- 1L-antimonene contacted by AuAl2(111): ML-r²SCAN+rVV10 work of separation without relaxation 0.87 J m⁻²
- C12H7CuF5I (space group P-1): ML-r²SCAN+rVV10 effective mass of electrons 4.3 mₑ
- bilayer Cu2WS4: ML-r²SCAN+rVV10 (remark: this method failed a lab check) interlayer separation energy 0.274 J m⁻²
- MgGa2 on a 6H-SiC(000-1) substrate: ML-r²SCAN with HSE06 band edges (remark: this method failed a lab check) n-type Schottky barrier 1.52 eV